Values estimated by a neural network for materials that may not exist (not simulated directly):

When a HfN contact on CdSe(10-10) is calculated with ML-r2SCAN meta-GGA, the interfacial energy is 0.63 J/m².
We ran ML-r2SCAN meta-GGA on a HfW2 contact on Si(100) and found that its interfacial energy is 0.31 J/m².
When a BeCu contact on ZnO(10-10) is calculated with ML-r2SCAN meta-GGA, the interfacial energy is -1.43 J/m².
We ran ML-r2SCAN meta-GGA on a TaGe2 contact on InAs(100) and found that its interfacial energy is 1.17 J/m².